Machine-learning estimates, not calculations

{"compound": "NiGe(101) grown on Sr2NI(11-20)", "method": "surrogate r2SCAN+rVV10", "remark": "this method failed a lab check: work of separation", "work of separation [J m⁻²]": 1.25}
{"compound": "SrPd5(10-10) grown on MnO2(101)", "method": "surrogate r2SCAN+rVV10", "remark": "this method failed a lab check: work of separation", "work of separation [J m⁻²]": 2.45}
{"compound": "BaBiO3(001) grown on 6H SiC(0001)A", "method": "surrogate r2SCAN+rVV10", "work of separation [J m⁻²]": 3.51}
{"compound": "Fm-3m Al(111) on P63/mmc Be(10-11)", "method": "surrogate r2SCAN+rVV10", "work of separation [J m⁻²]": 2.14}
{"compound": "I-42d CuAlS2(110) on F-43m ZnTe(110)", "method": "surrogate r2SCAN+rVV10", "work of separation [J m⁻²]": 0.26}
{"compound": "Ru2Si(001) grown on TiAl(001)", "method": "surrogate r2SCAN+rVV10", "work of separation [J m⁻²]": 5.05}
{"compound": "Pt2Si(112) grown on InGaSb2(100) [zincblende (110)]", "method": "surrogate r2SCAN+rVV10", "remark": "this method failed a lab check: work of separation", "work of separation [J m⁻²]": 1.6}
{"compound": "Co2MnSi(110) grown on NiF2(110)", "method": "surrogate r2SCAN+rVV10", "remark": "this method failed a lab check: work of separation", "work of separation [J m⁻²]": 0.8}
{"compound": "Po(100) grown on TiAl3(001)", "method": "surrogate r2SCAN+rVV10", "work of separation [J m⁻²]": 1.86}
{"compound": "TbAs(100) grown on TaB(010)", "method": "surrogate r2SCAN+rVV10", "work of separation [J m⁻²]": 2.71}
{"compound": "Na(110) grown on Cs2O(0001)", "method": "surrogate r2SCAN+rVV10", "remark": "this method failed a lab check: work of separation", "work of separation [J m⁻²]": 0.16}
{"compound": "Pd4Se(001) grown on Sb(0001)", "method": "surrogate r2SCAN+rVV10", "work of separation [J m⁻²]": 2.23}
{"compound": "Ti3AlC2(0001) grown on NdMg2(111)", "method": "surrogate r2SCAN+rVV10", "work of separation [J m⁻²]": 2.84}
{"compound": "K(110) grown on BaO(100)", "method": "surrogate r2SCAN+rVV10", "remark": "this method failed a lab check: work of separation", "work of separation [J m⁻²]": 0.22}
{"compound": "Fe(110) grown on Ni3Si(110)", "method": "surrogate r2SCAN+rVV10", "work of separation [J m⁻²]": 4.56}
{"compound": "TiGa3(001) grown on ZnSb(100)", "method": "surrogate r2SCAN+rVV10", "remark": "this method failed a lab check: work of separation", "work of separation [J m⁻²]": 1.46}
{"compound": "LaRh(001) grown on TaAs2(20-1)", "method": "surrogate r2SCAN+rVV10", "work of separation [J m⁻²]": 2.37}
{"compound": "Os(0001) grown on RbTmS2(0001)", "method": "surrogate r2SCAN+rVV10", "remark": "this method failed a lab check: work of separation", "work of separation [J m⁻²]": 0.41}
{"compound": "ScPd3(100) grown on LaYO3(100)", "method": "surrogate r2SCAN+rVV10", "remark": "this method failed a lab check: work of separation", "work of separation [J m⁻²]": 1.81}
{"compound": "CuAu(110) grown on Pb3O4(110)", "method": "surrogate r2SCAN+rVV10", "remark": "this method failed a lab check: work of separation", "work of separation [J m⁻²]": 0.98}
{"compound": "P63/mmc C(0001) on R32 Ni3S2(10-11)", "method": "surrogate r2SCAN+rVV10", "work of separation [J m⁻²]": 0.39}
{"compound": "SnF4(001) grown on LaOBr(001)", "method": "surrogate r2SCAN+rVV10", "work of separation [J m⁻²]": 0.46}
{"compound": "Mg(0001) coating on zinc blende-type BN(110)", "method": "surrogate r2SCAN+rVV10", "remark": "this method failed its lab check", "work of separation [J m⁻²]": 0.84}
{"compound": "W(110) on RuO2(101) (rutile structure)", "method": "surrogate r2SCAN+rVV10", "remark": "this method has passed no lab check, and failed one on pairs that react", "work of separation [J m⁻²]": 4.68}
{"compound": "Pd13Te3(100) grown on InAs(100)", "method": "surrogate r2SCAN+rVV10", "remark": "this method failed a lab check: work of separation", "work of separation [J m⁻²]": 2.63}
{"compound": "Y2C3(110) grown on Mo3Te4(01-12)", "method": "surrogate r2SCAN+rVV10", "work of separation [J m⁻²]": 1.75}
{"compound": "Fe(110) coating on Ga-ended Ti2GaC(0001)", "method": "surrogate r2SCAN+rVV10", "remark": "this method has passed no lab check, and failed one on pairs that react", "work of separation [J m⁻²]": 3.97}
{"compound": "Pt2Si(101) grown on Co2MnSn(100)", "method": "surrogate r2SCAN+rVV10", "work of separation [J m⁻²]": 3.66}
{"compound": "Pd16S7(110) grown on MgAg(110)", "method": "surrogate r2SCAN+rVV10", "work of separation [J m⁻²]": 2.62}
{"compound": "Cmcm TiSi2(010) on Fm-3m CaO(100)", "method": "surrogate r2SCAN+rVV10", "remark": "this method failed a lab check: work of separation", "work of separation [J m⁻²]": 2.33}
{"compound": "PrMg2(100) grown on Cs2GeF6(110)", "method": "surrogate r2SCAN+rVV10", "remark": "this method failed a lab check: work of separation", "work of separation [J m⁻²]": 1.05}
{"compound": "HoRh(100) grown on GaGeTe(0001)", "method": "surrogate r2SCAN+rVV10", "remark": "this method failed a lab check: work of separation", "work of separation [J m⁻²]": 1.56}